Surrogate-model predictions

{"compound": "CaAg(111)/potassium hexachlorostannate (110) interface", "method": "ML-estimated r2SCAN+rVV10", "remark": "this method failed a lab check: work of separation", "work of separation [J/m^2]": 1.48}
{"compound": "nickel germanide (001)/barium hexafluorostannate (10-10) interface", "method": "ML-estimated r2SCAN+rVV10", "remark": "this method failed a lab check: work of separation", "work of separation [J/m^2]": 0.32}
{"compound": "P-3m1 Ag2F(10-10) on P6/mmm LaGa2(10-11)", "method": "ML-estimated r2SCAN+rVV10", "work of separation [J/m^2]": 2.52}
{"compound": "ZrRh3(100)/ScPt3(100) interface", "method": "ML-estimated r2SCAN+rVV10", "work of separation [J/m^2]": 5.6}